Estimates, from a fitted model

At room temperature, KMn3F7 has an ML-estimated highest Raman-active frequency of 512 cm⁻¹.